Surrogate-model predictions

{"formula": "ThS2(001)/RuGa2(010) interface", "xc": "ML-predicted r²SCAN+rVV10", "work of separation [J/m2]": 1.32}
{"formula": "Ta2Ni(110)/DyNiSb(110) interface", "xc": "ML-predicted r²SCAN+rVV10", "remark": "this method failed a lab check: work of separation", "work of separation [J/m2]": 3.41}
{"formula": "P4/nmm Ba2OTe(001) on Pnma Sr3SiO(010)", "xc": "ML-predicted r²SCAN+rVV10", "work of separation [J/m2]": 0.68}
{"formula": "Fm-3m Co2MnSi(110) on P4/nmm LaCuOSe(100)", "xc": "ML-predicted r²SCAN+rVV10", "remark": "this method failed a lab check: work of separation", "work of separation [J/m2]": 1.52}
{"formula": "As2Te3(001)/MnSe(100) interface", "xc": "ML-predicted r²SCAN+rVV10", "work of separation [J/m2]": 0.51}
{"formula": "Ir(001) on B-terminated CuAl2-structured Mo2B(001)", "xc": "ML-predicted r²SCAN+rVV10", "remark": "this method has passed no lab check, and failed one on pairs that react", "work of separation [J/m2]": 5.52}
{"formula": "cubic HfO2(111)/K3Bi(10-10) interface", "xc": "ML-predicted r²SCAN+rVV10", "work of separation [J/m2]": 0.5}
{"formula": "LuMg(100)/Mo3Si(100) interface", "xc": "ML-predicted r²SCAN+rVV10", "work of separation [J/m2]": 3.39}
{"formula": "HoHg(110)/NbRuSb(110) interface", "xc": "ML-predicted r²SCAN+rVV10", "remark": "this method failed a lab check: work of separation", "work of separation [J/m2]": 2.74}
{"formula": "Pnma PtSi(011) on Pnma IrSi(011)", "xc": "ML-predicted r²SCAN+rVV10", "work of separation [J/m2]": 3.71}
{"formula": "Fm-3m BaO(100) on R-3m SmSI(0001)", "xc": "ML-predicted r²SCAN+rVV10", "work of separation [J/m2]": 0.33}
{"formula": "Fm-3m DyH2(111) on P63/m Ti3Se4(10-10)", "xc": "ML-predicted r²SCAN+rVV10", "work of separation [J/m2]": 1.46}